Learned estimates of DFT results for known or invented materials (not calculations).

ML-r2SCAN meta-GGA predicts that La2GaTe (#38) has a λ × ρ_0 of 32.3 ×10⁻¹⁶ Ω m².
ML-r2SCAN meta-GGA predicts that PtRh4Ge6 (I-42m) has a λ × ρ_0 of 34.1 ×10⁻¹⁶ Ω m².
ML-r2SCAN meta-GGA predicts that Lu2InCuNi (#127) has a λ × ρ_0 of 14.3 ×10⁻¹⁶ Ω m².
ML-r2SCAN meta-GGA gives Zr6FeSb2 (#189) a λ × ρ_0 of 24.4 ×10⁻¹⁶ Ω m².
ML-r2SCAN meta-GGA predicts that ScCu2Rh9 (I41/amd) has a λ × ρ_0 of 10.8 ×10⁻¹⁶ Ω m².
ML-r2SCAN meta-GGA predicts that Y2MnSb3 (R-3m) has a λ × ρ_0 of 36.3 ×10⁻¹⁶ Ω m².
ML-r2SCAN meta-GGA gives Sc2Rh5Ga2 (P4/mmm) a λ × ρ_0 of 15.7 ×10⁻¹⁶ Ω m².
ML-r2SCAN meta-GGA gives Mg4Al9Pd3Au16 (Cmmm) a λ × ρ_0 of 13.0 ×10⁻¹⁶ Ω m².
ML-r2SCAN meta-GGA predicts that Ti2Zr3Si (#164) has a λ × ρ_0 of 24.1 ×10⁻¹⁶ Ω m².
ML-r2SCAN meta-GGA gives Ca2Tl5Zn5Pt2 (#148) a λ × ρ_0 of 21.4 ×10⁻¹⁶ Ω m².
ML-r2SCAN meta-GGA predicts that Ni9RhPt2 (#123) has a λ × ρ_0 of 6.8 ×10⁻¹⁶ Ω m².
ML-r2SCAN meta-GGA predicts that Ni2CoSi (#123) has a λ × ρ_0 of 26.8 ×10⁻¹⁶ Ω m².